Properties predicted by machine learning for possibly hypothetical materials

ML-r2SCAN run on Ca2InScTe5 (space group Cmc21) finished: total (electronic + ionic) dielectric constant = 21.8
ML-PBEsol run on SrGa4ThN6 (space group Cm) finished: total (electronic + ionic) dielectric constant = 19.2